Estimates, from a fitted model

ML-estimated formation enthalpy [eV/atom]:
BiHfNi2 = -0.44
ZrAg0.79Sn1.21 = -0.45
As8Se9 = -0.12
Zn3In2P4O16 = -2.32
NaY3In5Pd2 = -0.67
WCoYbO6 = -2.50
Y2.95Sn0.05Fe5O12 = -2.58
Ag3InS3 = -0.36
Co2.9Al0.1O4 = -1.41
COBr2 = -0.37
GdPt4N (F-43m) = -0.68
hexagonal ReV2N (No. 194) = -0.68
Rh2RbF7 = -2.09
CoFeO2 = -1.40
Li2C2S4 = -0.52
AgSiNO = -1.31